Formula & Space group & Case & Theory & Remark & Transition level below conduction band (0/-1) [eV] \\
\hline
BaMg2Bi2 & P-3m1 & Li on Mg's site & ML-HSE06 & further charges may be stable & 1.12 \\